Predictions of a model fitted to DFT (not simulated directly).

ML-r2SCAN meta-GGA gives AuAlGe2 (space group P4/nmm) an estimated band gap of 0.00 eV.
ML-r2SCAN meta-GGA gives InAl26P27 (space group F-43m) an optical dielectric constant of 7.38.
ML-r²SCAN with HSE06's shift gives amorphous Ta0.45W0.35Te0.13Ti0.07Ox (remark: a learned potential made the glass; this method failed a lab check) an estimated Tauc band gap of 4.04 eV.
ML-r²SCAN+rVV10 with HSE06 band edges gives the P41212 Ti5Si4(001)/Fm-3m ZrO2(111) interface (remark: this method failed a lab check) an n-type Schottky barrier height of 1.03 eV.
ML-r²SCAN+rVV10 with HSE06 band edges predicts that substitutional Ca on the Cs site (Ca_Cs) in Cs2Li2NpS4 (space group C2/m) (remark: further charges may be stable) has a (0/+) thermodynamic transition level above the valence band edge of 2.14 eV.
ML-HSE06 hybrid DFT predicts that Mg3SbP (space group P-4m2) has an estimated band gap of 1.50 eV.
ML-r2SCAN meta-GGA gives Cs2K2HfTiSO5 (space group R-3m) a directionally averaged lattice thermal conductivity κ_l at 300 K for a monoisotopic composition (Peierls–Boltzmann equation, r2SCAN) of 1.63 W/(m·K).
ML-r²SCAN+rVV10 predicts that Pm-3m NdZn(111) on P42/mnm ZnF2(100) (remark: this method failed a lab check) has an ideal work of separation of 2.08 J/m^2.
ML-r2SCAN meta-GGA gives Y5ZrTa2InPC5 (space group I4mm) a shear modulus of 84 GPa.
ML-r2SCAN meta-GGA gives Na3Y(InO3)2 (space group P21/c) a m_h of 4.1 m_0.
ML-r2SCAN meta-GGA gives the MgHf4N5(001) surface (space group I4/m) an E_vac − E_F of 1.97 eV.
ML-r²SCAN on a learned potential's paths predicts that Ta migration by the vacancy mechanism in Au2Ru5GaTa2 (space group P4/mbm) (path: the easiest) has a barrier height for migration of 2.93 eV.
ML-r2SCAN meta-GGA predicts that a CoGa3 contact on AlGaN2(0001) has an interfacial energy of 1.35 J/m^2.
ML-r2SCAN meta-GGA predicts that LiTlTcF6 (space group P-31c) (remark: without LO-TO splitting) has an ω_max(Γ) of 592 1/cm.
ML-r2SCAN meta-GGA predicts that Hf8Ta21Ti3As8S8 (space group Pm) has an estimated band gap of 0.00 eV.
an ML model of a dielectric-dependent hybrid with spin–orbit coupling gives β-Al0.25In0.25Ga1.5O3/β-Al1.25In0.5Ga0.25O3 on β-Ga2O3(010) (remark: this method failed a lab check) a conduction band lineup (β-Al1.25In0.5Ga0.25O3 measured from β-Al0.25In0.25Ga1.5O3) of 0.41 eV.
ML-r2SCAN meta-GGA gives Ba12Zr9Mo2O36 (space group P-3m1) a formation energy of -3.39 eV per atom.
ML-r²SCAN+rVV10 predicts that NbTeSI2 (space group P-1) has a m_h of 1.95 m_0.
ML-DD-RSH-CAM predicts that an O self-interstitial (O_i) in Zn(NCs3)CO3 (space group Pna21) (remark: further charges may be stable) has a (−/0) thermodynamic transition level above the valence band edge of 3.48 eV.
ML-r²SCAN+U predicts that Ni3Bi4(PO4)6 (space group P-1) has a bulk modulus K of 76 GPa.
ML-r2SCAN meta-GGA gives Tl3IrPtAu3Br13 (space group P-1) an optical dielectric constant calculated with r2SCAN of 5.94.
ML-r2SCAN meta-GGA gives Al2Si6BiIrN8 (space group P-1) a shear modulus of 103 GPa.
ML-r²SCAN+rVV10 gives Li3Br2Cl2 (space group P42/ncm) (remark: without LO-TO splitting) an ω_max(Γ) of 359 1/cm.
ML-r2SCAN meta-GGA gives CaCuZn4 (space group Pmma) an estimated band gap of 0.00 eV.
ML-r2SCAN meta-GGA gives Sr2CoTaO6 (space group I4/mcm) a shear modulus of 105 GPa.
ML-r2SCAN meta-GGA gives Mg4IrPtAl2 (space group P-6m2) a plasma frequency of 5.31 eV.
ML-r²SCAN+rVV10 predicts that BL SbAsO4 (remark: this method failed a lab check) has a W_sep of 0.436 J/m^2.
ML-r²SCAN+rVV10 predicts that I4/mmm WSi2(001) on I4/mcm Mo5Si3(110), lattice match 4 (remark: this method failed a lab check) has an ideal work of separation of 4.40 J/m^2.
ML-r2SCAN meta-GGA predicts that a neutral vacancy on the O sublattice (V_O) in SrLaMgAsO6 (space group F-43m) (O-rich regime) has a formation enthalpy of 4.55 eV.
ML-r2SCAN meta-GGA gives amorphous SiO2/HfO2 with an oxide layer of 50% Bi and 50% Ca (remark: a learned potential made the glass; this method failed a lab check; the HfO2 is largely crystalline) a ΔVt of -0.878 V.
ML-r²SCAN with HSE06 band edges gives TiOs on AlGaN2(10-10) (remark: this method failed a lab check) an n-type Schottky barrier height of 1.38 eV.
ML-r²SCAN with HSE06 band edges predicts that substitutional Br on the S site (Br_S) in PdIr2S4 (space group Pnma) (at the allowed chemical potentials that minimize its formation energy) (remark: further charges may be stable) has a formation energy with the Fermi level at midgap of 1.56 eV.